Values estimated by a neural network for possibly hypothetical materials.

Compound, Space group, System, Method, Remark, Result
trigonal LiAlCr2O8, "P-3m1, no. 164", -, ML-DFT (r2SCAN), -, mh* 2.2 mₑ
monoclinic Rb4BaAgAs4P3, "P2_1/c, no. 14", at T = 300 K, ML-DFT (r2SCAN), -, isotopically pure lattice thermal conductivity 0.4 W/m-K
tetragonal Cr5S4, "I4/m, no. 87", -, ML-DFT (r2SCAN), -, B0 64 GPa
triclinic C13H16N2O3, "P-1, no. 2", -, ML-r2SCAN+rVV10, -, ΔEf -0.2 eV atom⁻¹
monoclinic Ba4Ca2Y3Sb2PO18, "Pm, no. 6", -, ML-DFT (r2SCAN), without LO-TO splitting, highest Γ-point phonon frequency 854 cm⁻¹
monoclinic Ag5PaO4, "C2/m, no. 12", -, ML-DFT (r2SCAN), -, predicted E_gap 0.0 eV
tetragonal PdSe, "P4_2/mbc, no. 135", Gd atom occupying a Pd lattice site, ML-hybrid DFT (HSE06), further charges may be stable; 4f levels left out, trap level Et − Ev (+1/0) 0.9 eV
"monoclinic SrSiO3(11-1) deposited on rhombohedral Al2O3(01-12), lattice match 2", -, -, ML-r2SCAN+rVV10, this method failed a lab check, work of separation W_sep 1.1 J/m²
orthorhombic Cu2HgSiSe4(010)/tetragonal Cu2HgSiTe4(110) heterostructure, -, -, ML-r2SCAN+rVV10 with HSE06 band edges, -, valence band offset of Cu2HgSiSe4 with respect to Cu2HgSiTe4 -0.5 eV
trigonal Hf5Al3Au(10-12), "P-3m1, no. 164", -, ML-DFT (r2SCAN), -, work function Φ 4.1 eV
rhombohedral ordered Ge0.125Si0.875, "R3m, no. 160", -, ML-DFT (r2SCAN), -, "κL (avg., isotopically pure, 300 K, r2SCAN-BTE) 72 W/m-K"
P-3m1 TiSe2(0001) on Fm-3m SrCl2(110), -, -, ML-r2SCAN+rVV10 with HSE06 band edges, this method failed a lab check, Ec − EF at the interface 4.7 eV
trigonal Co2Se2Si(01-11), "P-3m1, no. 164", -, "ML-BEEF-vdW, on RPBE's structures", -, adsorption energy ΔE_H calculated with the BEEF-vdW functional 0.1 eV
"SrTiO3/K0.5Na0.5Ta0.5Nb0.5O3, pseudomorphic on BaSn0.5Ti0.5O3(001)", -, -, an ML model of a dielectric-dependent hybrid with spin–orbit coupling, this method failed a lab check, conduction band offset of K0.5Na0.5Ta0.5Nb0.5O3 with respect to SrTiO3 -0.3 eV
"HfO2-ZrO2-BaO-SiO2 glass (22 mol% ZrO2, 14 mol% SiO2 and 13 mol% BaO, balance HfO2)", -, -, ML-r2SCAN with HSE06's shift, a learned potential made the glass; this method failed a lab check, predicted Tauc bandgap Eg 5.5 eV
Se impurity in Cu at T = 900 K, -, -, ML-DFT (r2SCAN), -, grain boundary segregation free energy -0.8 eV
Hf0.81Si0.1Al0.09O0.78N0.78 glass, -, -, ML-r2SCAN+rVV10, a learned potential made the glass, mass density 9.0 g/cm^3
GaN(10-10) covered by ZrSi, -, -, ML-r2SCAN with HSE06 band edges, this method failed a lab check, Ec − EF at the interface 0.8 eV
"interface between largely disordered Lu and a-Al2O3, interfacial oxygen 4.5 nm⁻²", -, -, ML-DFT (r2SCAN), a learned potential made the glass, rigid work of separation 4.4 J/m²
trigonal RbNaSiF6, "P312, no. 149", -, ML-DFT (r2SCAN), -, B0 30 GPa
CrB on β-Ga2O3(100), -, -, ML-DFT (r2SCAN), -, interfacial energy per unit area (γ_int) 2.4 J/m²
cubic Cu2HfGa(100), "Fm-3m, no. 225", -, ML-DFT (r2SCAN), -, work function Φ 4.4 eV
Ca3HfTaGa3SiO14, P321, "neutral O vacancy, O-rich", ML-hybrid DFT (HSE06), -, energy of formation 4.6 eV
3C-Ag, -, hafnium dissolved at low concentration, ML-DFT (r2SCAN), -, impurity solution energy relative to its pure element 0.5 eV